{"formula": "tetragonal Sc2Ru2Ge2C", "sg": "I4/mmm", "xc": "ML-DFT (r2SCAN)", "CIE L*": 74.8}
{"formula": "La2Au3PtGe4", "sg": "P-4m2", "xc": "ML-DFT (r2SCAN)", "CIE L*": 78.1}
{"formula": "triclinic Sr16Cu7Ge24Rh", "sg": "P-1", "xc": "ML-DFT (r2SCAN)", "CIE L*": 72.5}
{"formula": "rhombohedral La2Zn12Al5", "sg": "R-3m", "xc": "ML-DFT (r2SCAN)", "CIE L*": 87.3}
{"formula": "monoclinic Ti2PtGa3", "sg": "Cm", "xc": "ML-DFT (r2SCAN)", "CIE L*": 75.6}
{"formula": "LiHf3N4", "sg": "R-3m", "xc": "ML-DFT (r2SCAN)", "CIE L*": 41.5}
{"formula": "orthorhombic SrEuCo3As4", "sg": "Immm", "xc": "ML-DFT (r2SCAN)", "CIE L*": 73.1}
{"formula": "La5Ag2Si2", "sg": "Cmce", "xc": "ML-DFT (r2SCAN)", "CIE L*": 76.0}
{"formula": "Ag4SbTe6P", "sg": "Immm", "xc": "ML-r2SCAN+rVV10", "CIE L*": 82.9}
{"formula": "Hf3Zr2In2", "sg": "C2/m", "xc": "ML-DFT (r2SCAN)", "CIE L*": 77.6}
{"formula": "rhombohedral Y2SiSc3", "sg": "R-3m", "xc": "ML-DFT (r2SCAN)", "CIE L*": 75.7}
{"formula": "cubic Mg2PdCuGa6", "sg": "Fm-3m", "xc": "ML-DFT (r2SCAN)", "CIE L*": 88.8}
{"formula": "hexagonal Ca2Al", "sg": "P63/mmc", "xc": "ML-DFT (r2SCAN)", "CIE L*": 80.5}
{"formula": "orthorhombic LaNi5Sn2", "sg": "Immm", "xc": "ML-DFT (r2SCAN)", "CIE L*": 76.9}
{"formula": "monoclinic Hf2Bi3", "sg": "C2/m", "xc": "ML-DFT (r2SCAN)", "CIE L*": 77.5}
{"formula": "orthorhombic La3Rh2Si2", "sg": "Cmcm", "xc": "ML-DFT (r2SCAN)", "CIE L*": 76.0}